# A fitted model's guesses for known or invented materials (not calculations)

GaPt (Pm3̄m), Pt_Ga–Ga_Pt double antisite, charge: 0 / ML-r2SCAN meta-GGA / defect formation energy E_form of a closely spaced antisite pair 1.2 eV
Ca₄N₄Si (P2₁/c), Li on the Ca site (Li_Ca) / ML-HSE06 hybrid DFT (remark: further charges may be stable) / acceptor ionization energy (0/1-) 0.6 eV
Sr9Si3MoCl6O15 (P-1), neutral O vacancy, O-rich / ML-r2SCAN meta-GGA / ΔEf 5.0 eV
SrGa2O4 (Fd-3m), neutral Ga vacancy, Ga-rich / ML-r2SCAN meta-GGA / ΔEf 7.8 eV
WOs2Zn (Fm-3m), (110) surface / an ML model of the study of adsorption in HSE06 (starting from r2SCAN's structures) / HSE06 adsorption energy of H -0.9 eV
ilmenite-type CaSnO₃ (101̄4)/SrNiF₆ (112̄0) / ML-r2SCAN+rVV10 (remark: this method failed a lab check) / ideal work of separation (W_sep) 0.8 J/m²
Cd₃Ga₅Na₆Se₅Te₉ (Cm), Na vacancy (V_Na) / ML-r2SCAN with HSE06 band edges (remark: further charges may be stable) / acceptor ionization energy (0/1-) 0.3 eV
VH2 on O-terminated diamond(111) / ML-r2SCAN meta-GGA / interfacial energy γ -5.5 J/m²
a-Si₀.₄₇S₀.₃₃Ge₀.₂ / ML-r2SCAN with HSE06's shift (remark: a learned potential made the glass; this method failed a lab check) / estimated optical gap E_opt from Tauc extrapolation 1.3 eV
BiCa₂O₆V (Cmc2₁), Ag on the vanadium site (Ag_V), under the most favorable growth conditions for the defect / ML-r2SCAN with HSE06 band edges (remark: further charges may be stable) / defect formation energy at mid-gap 2.3 eV
Ti₅Ge₃/Si (110) Schottky contact, with Hf segregation / ML-r2SCAN with HSE06 band edges (remark: this method failed a lab check) / electron Schottky barrier 0.3 eV
InMg₅Sn₃ (P6₃/mcm) / ML-r2SCAN meta-GGA / estimated energy band gap 0.0 eV
B₂GeO₈Sr₂ (P2₁) / ML-r2SCAN meta-GGA / static k value 8
H30C29N6O13 (P2/m) / ML-r2SCAN meta-GGA (remark: without LO-TO splitting) / ω_max(Γ) 3574 cm^-1
Ca₃Re₅V (R3̄m) / ML-r2SCAN meta-GGA / G-modulus 46 GPa
As₂La (P2₁/c), H interstitial defect (Hᵢ), under the most favorable growth conditions for the defect / ML-r2SCAN+rVV10 with HSE06 band edges (remark: further charges may be stable) / defect formation energy at mid-gap 1.3 eV
Co₃PdRh₂ (R32) / ML-r2SCAN meta-GGA / B0 211 GPa
amorphous Sb52Ge13S35 / ML-r2SCAN+rVV10 (remark: a learned potential made the glass) / formation energy E_f -0.1 eV atom⁻¹
C₁₄H₁₁N₃S (C2), neutral N vacancy (V_N), N-rich limit / ML-r2SCAN meta-GGA / ΔEf 1.2 eV
NaLi2AsS4 (I-42m), interstitial S / ML-r2SCAN with HSE06 band edges (remark: further charges may be stable) / ε(1+/0) − Ev 0.8 eV
MnNaO₇P₂ (P2₁) / ML-r2SCAN+U / estimated energy band gap 1.5 eV
Sc₂Te₃ (R3̄m) / ML-DFT (PBEsol) / G-modulus 16 GPa
I₄O₄Sc₇Zr (P4/mmm) / ML-r2SCAN, quasi-harmonic to first order / average linear CTE at 300 K (r2SCAN) 15 10⁻⁶/K
AuBaLaS₂Te (Cmcm), Mg on the La site (Mg_La), under the most favorable growth conditions for the defect / ML-r2SCAN+rVV10 with HSE06 band edges (remark: further charges may be stable) / defect formation energy at mid-gap 0.6 eV
(0 1 0) BaO₃ surface (Aea2) / ML-r2SCAN+rVV10 / ionization potential 4.6 eV
In₀.₃₇₅Ga₀.₆₂₅As₀.₈₁₂₅Sb₀.₁₈₇₅/InP interface grown on In₀.₈₇₅Al₀.₁₂₅As(110) / ML-HSE06+SOC (remark: this method failed a lab check) / conduction band offset ΔEc (positive if lower in In₀.₃₇₅Ga₀.₆₂₅As₀.₈₁₂₅Sb₀.₁₈₇₅) 0.3 eV
Ag₂Te₈V₅Zr (P1̄) / ML-r2SCAN meta-GGA / CBM effective mass 3 m0
2L-CdHCl / ML-r2SCAN+rVV10 (remark: this method failed a lab check) / work of adhesion (Wad) 0.25 J/m²
KLiCaFe2CoCl12 (P-1) / ML-r2SCAN+U+rVV10 / CBM effective mass 37 m0
In₀.₀₆₂₅Al₀.₉₃₇₅P/In₀.₁₂₅Ga₀.₈₇₅P interface grown on AlSb(001) / ML-HSE06+SOC (remark: this method failed a lab check) / conduction band offset ΔEc (positive if lower in In₀.₀₆₂₅Al₀.₉₃₇₅P) -0.1 eV
B₁₈Cl₆H₁₈RuSr₂ (P3̄) / ML-HSE06 hybrid DFT / estimated energy band gap 4.4 eV
Fe₃Ni on an a-Al₂O₃ substrate / ML-r2SCAN meta-GGA (remark: a learned potential made the glass; this method failed a lab check) / effective workfunction Φ_eff 4.4 eV